The ML-estimated volume per atom of SiCoCNH3Cl3 equals 16.4 Å³. Just to confirm, the room-temperature ML-estimated band gap of Ce3Si0.5Zr1.5S8Br is 1.62 eV.